# Estimates from a network trained on simulations (not calculations)

With ML-DFT (r2SCAN), we obtain for Mg2SnO4 (Cmc21) a clamped-ion permittivity ε∞ computed with the r2SCAN functional of 3.48.

Calculations on a-Fe–Zr–Si–B (74 at.% Fe, 5 at.% Zr, 6 at.% Si and 15 at.% B) with ML-DFT (r2SCAN) (remark: a learned potential made the glass) yield a dens. of 7.17 g/cm^3.

With ML-DFT (r2SCAN), we obtain for Ba3 N6 Ra1 Ta2 (Cmcm) a compression modulus of 72 GPa.

With ML-hybrid DFT (HSE06), we obtain for Ca1 Cd1 K2 P2 (Ibam) an estimated energy gap of 1.96 eV.

Calculations on ZrO2 with an Au3Ni metal gate with ML-DFT (r2SCAN) (remark: a learned potential made the glass; this method failed a lab check) yield an effective work function (EWF) of 4.68 eV.

Calculations on Ag1 Ba1 Se1 Te2 Y1 (Cmcm) with ML-r2SCAN and r2SCAN+rVV10 yield a high-frequency dielectric constant of 7.60.

With ML-r2SCAN+rVV10 with HSE06 band edges, we obtain for P63/mmc Tm(0001) on P-1 Mg2V2O7(001) (remark: this method failed a lab check; 4f levels left out) an n-type barrier height of 0.41 eV.

Calculations on the (100) facet of Fe1 In2 S2 Si1 (I-4m2) with ML-DFT (r2SCAN) yield an E_surf of 0.46 J m⁻².

With ML-r2SCAN+rVV10 with HSE06 band edges, we obtain for Li2PdO2(011) grown on BaNiO3(10-10) a hole barrier from Li2PdO2 into BaNiO3 of 1.42 eV.

With ML-r2SCAN+rVV10, we obtain for melt-quenched amorphous Sn–Se (32 at.% Sn and 68 at.% Se) (remark: a learned potential made the glass) an E_form of -0.26 eV/atom.

Calculations on amorphous Te44Zr33Sr23 oxide with ML-r2SCAN+rVV10 (remark: a learned potential made the glass) yield an elastic modulus (E) of 57 GPa.

With ML-DFT (r2SCAN), we obtain for Au2 Bi1 Dy5 (I4/mcm) a G of 25.0 GPa.